Estimated by a model fitted to DFT

Within ML-r2SCAN+rVV10, Cu (001)/Mo₅Si₃ (101) (remark: this method has passed no lab check, and failed one on pairs that react) is found to have a work of separation of 3.6 J/m².
Rh (100) on CsAuCl₃ (001) was studied in ML-r2SCAN+rVV10 (remark: this method failed a lab check: work of separation), where its work of separation equals 0.4 J/m².
ZrB₁₂ (110) on MgTe (112̄0) was studied in ML-r2SCAN+rVV10 (remark: this method failed a lab check: work of separation), where its work of separation equals 1.2 J/m².
Im-3m Fe(110) on Fm-3m AcH2(111) was studied in ML-r2SCAN+rVV10, where its work of separation equals 2.1 J/m².
Within ML-r2SCAN+rVV10, LuMg (110) on Ti₅Al₂C₃ (0001) is found to have a work of separation of 2.9 J/m².
Within ML-r2SCAN+rVV10, MgB₇ (010) on LaScO₃ (100) is found to have a work of separation of 2 J/m².
P63/mmc NbSe2(0001) on P4/nmm ZrSiS(001) was studied in ML-r2SCAN+rVV10, where its work of separation equals 0.3 J/m².
B₆As (011̄2) on LiRhO₂ (0001) was studied in ML-r2SCAN+rVV10, where its work of separation equals 1.9 J/m².
ScAlN₂ (100) [wurtzite (11-20)] on LaInO₃ (110) was studied in ML-r2SCAN+rVV10, where its work of separation equals 2.6 J/m².
Pnma LaCrO3(001) on Fm-3m CaF2(110) was studied in ML-r2SCAN+rVV10, where its work of separation equals 1.1 J/m².
Within ML-r2SCAN+rVV10, V (110) on ZnGeO₃ (0001) (remark: this method failed a lab check: work of separation) is found to have a work of separation of 2 J/m².
Within ML-r2SCAN+rVV10, Ti₃Se₄ (101̄0) on V₃Sb (110) is found to have a work of separation of 2.9 J/m².
Within ML-r2SCAN+rVV10, P2/c MgWO4(010) on Fm-3m ZrO2(110) is found to have a work of separation of 1.3 J/m².
Within ML-r2SCAN+rVV10, HfMo₂ (110) on HfSe₃ (101̄) (remark: this method failed a lab check: work of separation) is found to have a work of separation of 3.2 J/m².
Within ML-r2SCAN+rVV10, Y₄C₅ (110) on PbTe (110) (remark: this method failed a lab check: work of separation) is found to have a work of separation of 1 J/m².
Hf₃Ge₂ (110) on MoP (101̄1) was studied in ML-r2SCAN+rVV10, where its work of separation equals 3.7 J/m².